Learned estimates of DFT results for materials that may not exist:

Within ML-r²SCAN, amorphous Zn55Ge28In17 oxide (remark: a learned potential made the glass) is found to have a static relative permittivity of 12.1. SiTiON glass (26.3 at.% Si, 13.5 at.% Ti, 21.1 at.% O and 39.1 at.% N) was studied in ML-r²SCAN (remark: a learned potential made the glass), where its static relative permittivity equals 12.9. Within ML-r²SCAN, In-Al-O glass (cation ratio In:Al = 59:41) (remark: a learned potential made the glass) is found to have a static relative permittivity of 13.0. Se-Ge-Te glass (24 at.% Ge and 15 at.% Te, balance Se) was studied in ML-r²SCAN (remark: a learned potential made the glass), where its static relative permittivity equals 9.9.